Machine-learning estimates, not calculations

Within ML-r2SCAN+rVV10, TiN(001) on NaTaO3(010) (orthorhombic perovskite structure) (remark: this method failed a lab check: a work of adhesion's change between two substrates) is found to have a work of separation of 1.14 J m⁻². P-6m2 WN(10-12) on Fm-3m Ca(111) was studied in ML-r2SCAN+rVV10, where its work of separation equals 2.53 J m⁻². Within ML-r2SCAN+rVV10, trigonal La2O2S(01-11)/hexagonal BaAgP(10-10) is found to have a work of separation of 0.55 J m⁻². C2/m Ni3Sn4(100) on P63/mmc Co(0001) was studied in ML-r2SCAN+rVV10, where its work of separation equals 2.98 J m⁻². hexagonal LaGa2(0001)/hexagonal Zr5Al3C(0001) was studied in ML-r2SCAN+rVV10, where its work of separation equals 2.98 J m⁻². Ir(111) on top of MgCO3(10−14) (calcite structure) was studied in ML-r2SCAN+rVV10 (remark: this method failed a lab check: a work of adhesion's change between two substrates), where its work of separation equals 0.59 J m⁻². Zr(0001) on top of YAlO3(100) (orthorhombic perovskite structure) was studied in ML-r2SCAN+rVV10 (remark: this method failed a lab check: a work of adhesion's change between two substrates), where its work of separation equals 2.27 J m⁻². Within ML-r2SCAN+rVV10, Pm-3m MgAg(100) on Fm-3m Au(110) is found to have a work of separation of 2.94 J m⁻². rhombohedral PtTe(0001)/hexagonal WC(10-10) was studied in ML-r2SCAN+rVV10, where its work of separation equals 1.16 J m⁻². Within ML-r2SCAN+rVV10, orthorhombic Ba3P4(010)/chalcopyrite-type CuPN2(110) is found to have a work of separation of 1.27 J m⁻². Within ML-r2SCAN+rVV10, rhombohedral BaTiO3(11-20)/cubic Li2S(110) is found to have a work of separation of 1.23 J m⁻². Fm-3m TiN(100) on P-3m1 MgAl2C2(10-11) was studied in ML-r2SCAN+rVV10 (remark: this method failed a lab check: work of separation), where its work of separation equals 1.02 J m⁻². P-31m SrSb2O6(11-20) on P63/mmc Na3Sb(10-10) was studied in ML-r2SCAN+rVV10, where its work of separation equals 1.21 J m⁻². cubic YH2(111)/monoclinic NbTe2(20-1) was studied in ML-r2SCAN+rVV10, where its work of separation equals 1.53 J m⁻². cubic LaSn3(111)/orthorhombic Ca3GeO(011) was studied in ML-r2SCAN+rVV10 (remark: this method failed a lab check: work of separation), where its work of separation equals 1.75 J m⁻². fcc Rh(100)/tetragonal AgAuF4(110) was studied in ML-r2SCAN+rVV10 (remark: this method failed a lab check: work of separation), where its work of separation equals 1.37 J m⁻².